Properties predicted by machine learning for materials that may not exist (not calculations).

orthorhombic Sr$_2$BiInSe$_5$ (No. 36) by ML-r2SCAN+rVV10 and r2SCAN => binding energy E$_{pol}$ of a hole polaron 37 meV
monoclinic LiYO$_2$ (No. 14) by ML-r2SCAN => binding energy E$_{pol}$ of a hole polaron 348 meV